Calculated results with some random noise added

{"compound": "zinc-blende GaAs", "space_group": "F-43m", "system": "In on Ga's site next to interstitial Li", "method": "approximate HSE06", "complex binding energy with E_F at the valence band's top [eV]": 0.2}
{"compound": "bulk 2H-WS2", "system": "one H atom in an interstitial position and an interstitial H atom on neighbouring sites", "method": "approximate HSE06", "neutral binding energy [eV]": 2.81}
{"compound": "β-Ga2O3", "space_group": "C2/m", "system": "complex of S at an O site and an extra, interstitial Li atom", "method": "approximate HSE06", "complex binding energy for total charge +1 [eV]": 0.07}
{"compound": "polar orthorhombic HfO2", "system": "complex of a C_O substitution and F replacing an O atom", "method": "approximate HSE06", "association energy for C_O(+1) + F_O(+1) → C_O–F_O(+2) [eV]": 0.36}
{"compound": "α-Al2O3", "system": "Zr on the Al sublattice as a nearest neighbour of the F-on-O substitution", "method": "approximate HSE06", "binding energy of the pair in charge state -2 [eV]": 2.15}
{"compound": "diamond cubic Si", "space_group": "Fd-3m", "system": "Ga_Si-F_i pair", "method": "approximate HSE06", "E_B (neutral) [eV]": 1.64}
{"compound": "4H-SiC", "system": "B_C substitutional defect as a nearest neighbour of Ge at a site normally held by Si", "method": "approximate HSE06", "fixed-charge binding energy (q = -1) [eV]": 0.14}
{"compound": "litharge-type SnO", "system": "Y at a Sn site paired with substitutional Y on the Sn sublattice", "method": "approximate HSE06", "binding energy, neutral complex from neutral partners [eV]": 0.77}